Surrogate-model predictions

wurtzite ZnO in P63mc, Zr at a Zn site beside Li on the Zn site | estimated HSE06 | pair binding energy (Li_Zn(-1) + Zr_Zn(+2) → Li_Zn–Zr_Zn(+1)) 1.11 eV
wurtzite GaN, Ga interstitial adjacent to a vacancy left by a missing N atom | estimated HSE06 | energy lowering upon pairing, v_N(0) + Ga_i(+1) → v_N–Ga_i(+1) 2.79 eV
3C-SiC, first-neighbour pair formed by substitutional B on the Si site and the F_i defect | ML-HSE06 | binding energy for B_Si(-1) + F_i(-1) → B_Si–F_i(-2) -0.52 eV
α-quartz SiO2, Ag on Si's site next to interstitial Cu | surrogate HSE06 | association energy for Ag_Si(-3) + Cu_i(-1) → Ag_Si–Cu_i(-4) 0.06 eV
MgO in Fm-3m, Y on Mg's site next to a vacancy of Mg | ML-predicted HSE06 | binding energy (positive if they attract) (Y_Mg(+1) + v_Mg(-2) → Y_Mg–v_Mg(-1)) 1.12 eV
bixbyite Sc2O3, complex of C replacing an O atom and Mg at a Sc site | ML-HSE06 | fixed-charge binding energy for C_O(0) + Mg_Sc(-1) → C_O–Mg_Sc(-1) 0.22 eV
quartz-type GeO2, F on O's site next to Ti on Ge's site | ML-HSE06 | binding energy of the pair in charge state +1 0.42 eV
silicon, In on Si's site next to interstitial Be | ML-HSE06 | association energy for In_Si(-1) + Be_i(+2) → In_Si–Be_i(+1) 1.24 eV
rhombohedral LaAlO3 in R-3c, one Ba atom in place of a host Al atom next to the Zr-on-Al substitution | ML-predicted HSE06 | neutral complex dissociation energy 4.32 eV
HfZrO4 in Pc, nearest-neighbor pair of a H_i interstitial and arsenic in place of one oxygen atom, an ordered alloy | surrogate HSE06 | complex binding energy, As_O(+1) + H_i(+1) → As_O–H_i(+2) 0.37 eV
diamond-cubic Ge in Fd-3m, Zn atom occupying a Ge site beside N in place of one Ge atom | ML-HSE06 | binding energy associated with N_Ge(+1) + Zn_Ge(-2) → N_Ge–Zn_Ge(-1) 1.41 eV
zinc-blende CdTe in F-43m, one P atom in place of a host Cd atom and Sc substituting for Cd side by side | ML-predicted HSE06 | reaction energy gain for P_Cd(+1) + Sc_Cd(+1) → P_Cd–Sc_Cd(+2) -0.07 eV
monoclinic HfO2, V_Hf-Na_i complex | estimated HSE06 | binding energy evaluated at the host's own trapped hole's level 1.48 eV
wurtzite AlN, single Mn atom replacing Al and a single C interstitial on neighbouring sites | ML-HSE06 | energy gain upon Mn_Al(0) + C_i(+1) → Mn_Al–C_i(+1) 1.48 eV
bixbyite In2O3 in Ia-3, Ga_In-V_O pair | surrogate HSE06 | reaction energy gain for Ga_In(0) + v_O(+2) → Ga_In–v_O(+2) 0.49 eV
bixbyite Y2O3, complex of W replacing an Y atom and a W_Y substitution | estimated HSE06 | binding energy associated with W_Y(0) + W_Y(0) → W_Y–W_Y(0) 1.16 eV
tetragonal SrTiO3, oxygen atom occupying a titanium site beside chlorine at an oxygen site | ML-predicted HSE06 | fixed-charge binding energy for Cl_O(+1) + O_Ti(+2) → Cl_O–O_Ti(+3) 0.87 eV
fluorite CaF2, Cr at an interstitial site next to interstitial Na | ML-predicted HSE06 | E_B (neutral) 1.35 eV
α-Al2O3, H interstitial beside Li replacing an Al atom | ML-estimated HSE06 | neutral-state association energy 6.26 eV
rutile TiO2 in P42/mnm, S on O's site next to Sb on Ti's site | ML-HSE06 | complex binding energy with E_F at mid-gap 0.06 eV
β-Ga2O3, Re substituting for Ga next to substitutional Si on the O sublattice | ML-estimated HSE06 | binding energy (attraction positive) for Re_Ga(+2) + Si_O(+4) → Re_Ga–Si_O(+6) -2.06 eV
β-Si3N4, nearest-neighbour configuration of the B-on-Si substitution and In at a site normally held by Si | ML-predicted HSE06 | energy gain upon B_Si(-1) + In_Si(-1) → B_Si–In_Si(-2) -0.38 eV
zinc-blende GaAs in F-43m, Ca on Ga's site next to Se on As's site | ML-HSE06 | binding energy (attraction positive) for Ca_Ga(-1) + Se_As(+1) → Ca_Ga–Se_As(0) 0.66 eV
bulk 2H-MoS2, complex of a Ta_Mo substitution and a Mn_i interstitial | ML-predicted HSE06 | equilibrium binding energy at the conduction band's bottom 0.41 eV